# Predictions of a model fitted to DFT for possibly hypothetical materials (not first-principles results)

fcc Cu(110) deposited on orthorhombic Ag2BaSnS4(100) by ML-r2SCAN+rVV10 with HSE06 band edges (remark: this method failed a lab check) => electron barrier 1.01 eV
tetragonal Sn(110) deposited on cubic CdSe(110) by ML-r2SCAN+rVV10 with HSE06 band edges (remark: this method failed a lab check) => electron barrier 0.05 eV
trigonal Ta2C(01-11) deposited on cubic Na2Se(110) by ML-r2SCAN+rVV10 with HSE06 band edges (remark: this method failed a lab check) => electron barrier 0.17 eV
orthorhombic NiGe(001) deposited on monoclinic Ba2ZnO3(001), coincidence cell 2 by ML-r2SCAN+rVV10 with HSE06 band edges (remark: this method failed a lab check) => electron barrier 1.35 eV
hexagonal ZrB2(10-11) deposited on cubic CaO(100) by ML-r2SCAN+rVV10 with HSE06 band edges (remark: this method failed a lab check) => electron barrier 2.00 eV
C49 ZrSi2(010) deposited on cubic RuGe(100) by ML-r2SCAN+rVV10 with HSE06 band edges (remark: this method failed a lab check) => electron barrier 0.30 eV
L12 Ni3Si(111) deposited on hexagonal YCuO2(11-20) by ML-r2SCAN+rVV10 with HSE06 band edges (remark: this method failed a lab check) => electron barrier 2.11 eV
orthorhombic AuSn4(001) deposited on cubic Sc2O3(100) by ML-r2SCAN+rVV10 with HSE06 band edges (remark: this method failed a lab check) => electron barrier 1.82 eV